# Approximate values from a learned model for real and hypothetical materials (not first-principles results)

ML-r2SCAN+rVV10 run on amorphous indium lead germanium oxide (Pb/(In+Pb+Ge) = 0.19, Ge/(In+Pb+Ge) = 0.1) (remark: a learned potential made the glass) finished: mean bond length = 2.182 Å
ML-r2SCAN+rVV10 run on a-La-Hf-H (40 at.% Hf and 12 at.% H, balance La, mass density 2.565 g cm⁻³) (remark: a learned potential made the glass) finished: mean bond length = 2.874 Å
ML-r2SCAN+rVV10 run on amorphous In67Fe28Zr5 oxide (remark: a learned potential made the glass) finished: mean bond length = 2.128 Å
ML-r2SCAN+rVV10 run on a-AlSiWZrON (23.4 at.% Al, 5.9 at.% Si, 4.8 at.% W, 3 at.% Zr, 54.1 at.% O and 8.8 at.% N) (remark: a learned potential made the glass) finished: mean bond length = 1.848 Å
ML-r2SCAN+rVV10 run on amorphous aluminum titanium lanthanum oxide (Ti/(Al+Ti+La) = 0.39, La/(Al+Ti+La) = 0.06) (remark: a learned potential made the glass) finished: mean bond length = 1.932 Å
ML-r2SCAN+rVV10 run on amorphous La56Y40Sr4 oxynitride with 67% N (remark: a learned potential made the glass) finished: mean bond length = 2.478 Å
ML-r2SCAN+rVV10 run on amorphous Ta72Fe28 oxide (remark: a learned potential made the glass) finished: mean bond length = 1.978 Å
ML-r2SCAN+rVV10 run on amorphous silicon boron titanium oxide (B/(Si+B+Ti) = 0.24, Ti/(Si+B+Ti) = 0.14) (remark: a learned potential made the glass) finished: mean bond length = 1.601 Å
ML-r2SCAN+rVV10 run on amorphous indium barium gallium oxide (Ba/(In+Ba+Ga) = 0.25, Ga/(In+Ba+Ga) = 0.17) (remark: a learned potential made the glass) finished: mean bond length = 2.298 Å
ML-r2SCAN run on a-Fe-W-N (34 at.% W and 23 at.% N, balance Fe) (remark: a learned potential made the glass) finished: mean bond length = 2.575 Å
ML-r2SCAN+rVV10 run on a-H-N-B-Mo (29 at.% N, 22 at.% B and 12 at.% Mo, balance H, mass density 2.342 g cm⁻³) (remark: a learned potential made the glass) finished: mean bond length = 1.663 Å
ML-r2SCAN+rVV10 run on amorphous lutetium gallium silicon oxide (Ga/(Lu+Ga+Si) = 0.37, Si/(Lu+Ga+Si) = 0.06) (remark: a learned potential made the glass) finished: mean bond length = 2.098 Å
ML-r2SCAN+rVV10 run on amorphous Si34Te61Se5 (remark: a learned potential made the glass) finished: mean bond length = 2.519 Å
ML-r2SCAN+rVV10 run on amorphous Ge18Se64Te18 (remark: a learned potential made the glass) finished: mean bond length = 2.445 Å
ML-r2SCAN run on amorphous Fe54B17Co18Ta11 (remark: a learned potential made the glass) finished: mean bond length = 2.523 Å
ML-r2SCAN+rVV10 run on a-SiZrON (38 at.% Si, 2.4 at.% Zr, 16.7 at.% O and 42.9 at.% N) (remark: a learned potential made the glass) finished: mean bond length = 1.754 Å
ML-r2SCAN+rVV10 run on amorphous zirconium aluminum oxide (Zr0.87Al0.13O1.935) (remark: a learned potential made the glass) finished: mean bond length = 2.102 Å
ML-r2SCAN+rVV10 run on amorphous titanium silicon zinc oxide (Si/(Ti+Si+Zn) = 0.3, Zn/(Ti+Si+Zn) = 0.18) (remark: a learned potential made the glass) finished: mean bond length = 1.856 Å
ML-r2SCAN+rVV10 run on a-ITZO (Sn:Zn:In = 50:36:14) (remark: a learned potential made the glass) finished: mean bond length = 2.062 Å
ML-r2SCAN+rVV10 run on a-Se-Zr-Si-Ge (20 at.% Zr, 19 at.% Si and 13 at.% Ge, balance Se) (remark: a learned potential made the glass) finished: mean bond length = 2.488 Å
ML-r2SCAN+rVV10 run on a-C-Pt-N-H (21 at.% Pt, 10 at.% N and 5 at.% H, balance C, mass density 3.094 g cm⁻³) (remark: a learned potential made the glass) finished: mean bond length = 1.689 Å
ML-r2SCAN+rVV10 run on amorphous Ge59Co22Zr19 oxide (remark: a learned potential made the glass) finished: mean bond length = 1.906 Å
ML-r2SCAN+rVV10 run on a-Se-Ga-In (13 at.% Ga and 4 at.% In, balance Se) (remark: a learned potential made the glass) finished: mean bond length = 2.431 Å
ML-r2SCAN+rVV10 run on a-AlSiHfON (30.4 at.% Al, 9.3 at.% Si, 2.5 at.% Hf, 34.6 at.% O and 23.1 at.% N) (remark: a learned potential made the glass) finished: mean bond length = 1.838 Å
ML-r2SCAN+rVV10 run on amorphous As52Si31Ge17 (remark: a learned potential made the glass) finished: mean bond length = 2.429 Å
ML-r2SCAN run on Cu-Co-P metallic glass (13 at.% Co and 11 at.% P, balance Cu) (remark: a learned potential made the glass) finished: mean bond length = 2.538 Å
ML-r2SCAN+rVV10 run on amorphous Fe85H15 at 1.823 g/cm³ (remark: a learned potential made the glass) finished: mean bond length = 2.386 Å
ML-r2SCAN run on a-Si-Fe-B-Te (36 at.% Fe, 22 at.% B and 3 at.% Te, balance Si) (remark: a learned potential made the glass) finished: mean bond length = 2.378 Å
ML-r2SCAN+rVV10 run on amorphous calcium titanium oxide (Ca0.87Ti0.13O1.13) (remark: a learned potential made the glass) finished: mean bond length = 2.377 Å
ML-r2SCAN+rVV10 run on a-Sn-Ge-Si-As (34 at.% Ge, 14 at.% Si and 12 at.% As, balance Sn) (remark: a learned potential made the glass) finished: mean bond length = 2.655 Å
ML-r2SCAN+rVV10 run on amorphous La47Zr38Cu15 oxide (remark: a learned potential made the glass) finished: mean bond length = 2.322 Å
ML-r2SCAN run on amorphous Ni77B13N6P4 (remark: a learned potential made the glass) finished: mean bond length = 2.387 Å